According to ML-r2SCAN+rVV10, the 1T-TaSe₂/1L-BiOBr contact has an unrelaxed interfacial cleavage energy of 0.23 J/m2. According to ML-DFT-r2SCAN, Ti₃C in R-3 (remark: without LO-TO splitting) has a top zone-centre optical mode of 624 cm^-1. According to ML-r2SCAN+rVV10, amorphous B₀.₆₉C₀.₂₄H₀.₀₇ (2.496 g/cc) (remark: a learned potential made the glass) has a Young's modulus of elasticity of 382 GPa. According to ML-r2SCAN+rVV10, a Ni(001)/WC-ended W₂C(110) stack (remark: this method failed a lab check) has a reversible work per unit area to separate the interface into two free surfaces of 4.61 J/m2. At the ML-DFT-r2SCAN level, the lanthanum–zinc anti-site defect pair in Zn₂₃La₆P in Fm-3m (charge: 0) shows a defect formation energy E_form of a closely spaced antisite pair of 3.00 eV. At the ML-r2SCAN+rVV10 level, amorphous S₇₄Ge₁₃As₁₃ (remark: a learned potential made the glass) shows a Young's modulus of elasticity of 11.9 GPa. According to ML-DFT-r2SCAN, Au₃Mn₅Sc₁₀Se₁₂ in P4/mmm has a modulus of rigidity of 38.7 GPa. According to ML-r2SCAN+rVV10, Fd-3m ScNi2(111) on Pmn21 Cu2MgSiSe4(110) (remark: this method failed a lab check) has a work per unit area to separate the interface into two free surfaces of 2.03 J/m2. According to ML-DFT-r2SCAN, a Ti₃Be electrode on Al₂O₃, with 4.5 interfacial O atoms per nm² (remark: a learned potential made the glass) has a work of separation with slabs frozen at the interface geometry of 2.90 J/m2. At the ML-r2SCAN+rVV10 with HSE06 band edges level, a Pb(111)/α-cristobalite-type SiO₂(111) stack shows an E_c − E_F at the interface of 4.65 eV. At the ML-HSE06 + SOC level, the InₓGa₁₋ₓN (x = 0.1875)/InₓAl₁₋ₓN (x = 0.125) heterojunction, coherently strained to (10−10)-oriented GaN (remark: this method failed a lab check) shows a conduction band offset ΔE_c (positive if lower in the first layer) of 1.00 eV. At the ML-r2SCAN+rVV10 level, Na2Mg3F8 in Cmcm shows an average electron effective mass of 0.56 m_e.